Calculated results with some random noise added

α-Al2O3, interstitial H next to interstitial O | approximate HSE06 (remark: the host may rearrange around H_i–O_i(-3)) | binding energy (attraction positive) for H_i(-1) + O_i(-2) → H_i–O_i(-3): -0.35 eV
zinc-blende GaAs, single Ga vacancy and the N-on-As substitution side by side | approximate HSE06 (remark: v_Ga can rearrange into a lower defect) | association energy for N_As(0) + v_Ga(-3) → N_As–v_Ga(-3): 0.6 eV
silicon, Ge on Si's site next to interstitial H | approximate HSE06 | complex binding energy, Ge_Si(0) + H_i(-1) → Ge_Si–H_i(-1): 0.2 eV
monoclinic HfO2, nearest-neighbor pair of W on the Hf site and Mg replacing a Hf atom | approximate HSE06 | 0/-1 level, VBM-referenced: 3.06 eV
wurtzite GaN (P63mc), one C atom in place of a host N atom directly beside substitutional C on the N site | approximate HSE06 | binding energy (positive if they attract) (C_N(+1) + C_N(+1) → C_N–C_N(+2)): 2.35 eV
bulk hexagonal BN, vacant N site beside B substituting for N | approximate HSE06 (remark: B_N–v_N(-2) has rearranged away from the named sites; B_N–v_N(-3) has rearranged away from the named sites; B_N–v_N(-3) may not be converged; at or just beyond a band edge in HSE06) | location of ε(-2/-3) above the valence band edge: 5.58 eV
ZnS, interstitial Co atom in charge state +1, zinc-blende, unpaired electrons: 2 | approximate r2SCAN | long-range migration barrier (in all three dimensions): 0.26 eV
bixbyite In2O3, Zn-on-In substitution and Mg at a site normally held by In on neighbouring sites | approximate HSE06 (remark: the host may rearrange around Mg_In–Zn_In(+1); the host may rearrange around Zn_In(+1)) | binding energy of the +1 complex: 1.73 eV
3C-SiC, O(C) diffusing via V(C) in charge state +2 | approximate HSE06 | migration energy (in all three dimensions): 5.1 eV
rock-salt MgO, Na on Mg's site next to Na on Mg's site | approximate HSE06 | ε(-1/-2) above the valence band maximum: 1.07 eV
HfZrO4 (Pc), extra H atom between lattice sites as a nearest neighbour of a single La atom replacing Hf, an ordered alloy | approximate HSE06 | binding energy (positive if they attract) (Fermi level at the conduction band's bottom): 0.47 eV